Machine-learning estimates, not calculations

When the S_N substitutional defect with the Be interstitial as its nearest neighbour in cubic BN is calculated with estimated HSE06, the reaction energy gain for S_N(+1) + Be_i(+2) → S_N–Be_i(+3) is -1.74 eV.
When a complex of substitutional Br on the N sublattice and Mn replacing a Ga atom in wurtzite GaN is calculated with estimated HSE06, the equilibrium binding energy at the valence band's top is -0.63 eV.
When a complex of a P atom occupying an O site and a F interstitial in bixbyite In2O3 is calculated with estimated HSE06, the binding energy (attraction positive) for P_O(+5) + F_i(-1) → P_O–F_i(+4) is 1.84 eV.
We ran ML-HSE06 on one Lu atom in place of a host Hf atom adjacent to one Re atom in place of a host Hf atom in monoclinic HfO2 and found that its binding energy (positive if they attract) (Lu_Hf(-1) + Re_Hf(-1) → Lu_Hf–Re_Hf(-2)) is -0.13 eV.
When the 1NN complex of O at a site normally held by C with one Sb atom in place of a host C atom in C (Fd-3m) is calculated with surrogate HSE06, the binding energy of the +1 complex is 2.8 eV.
We ran ML-HSE06 on a single Cr interstitial next to the Li interstitial in 4H-SiC and found that its energy lowering upon pairing, Cr_i(+1) + Li_i(+1) → Cr_i–Li_i(+2) is 0.05 eV.
When a nearest-neighbor pair of interstitial H and Re at a Hf site in HfZrO4 (Pc) (an ordered alloy) is calculated with surrogate HSE06, the binding energy (positive if they attract) (Re_Hf(0) + H_i(-1) → Re_Hf–H_i(-1)) is 0.33 eV.
When Fe at an interstitial site next to the Ta_Zn substitutional defect in wurtzite ZnO is calculated with surrogate HSE06, the binding energy with the Fermi level at the valence band's top is -2.57 eV.
When the 1NN complex of Na at a site normally held by Si with Ge occupying one Si site in alpha-quartz SiO2 (P3221) is calculated with surrogate HSE06, the binding energy with pair and constituents neutral is 0.54 eV.
When the Re_Al-Si_Al complex in θ-Al2O3 is calculated with ML-estimated HSE06, the binding energy for E_F pinned at the conduction band's bottom is 0.39 eV.
We ran estimated HSE06 on Sc substituting for Al next to a vacancy on the Al site in rhombohedral LaAlO3 and found that its binding energy for all-neutral constituents is 0.18 eV.
When one Ti atom in place of a host Ga atom in the first coordination shell of P substituting for O in β-Ga2O3 is calculated with ML-predicted HSE06, the complex binding energy, P_O(+3) + Ti_Ga(+1) → P_O–Ti_Ga(+4) is -0.96 eV.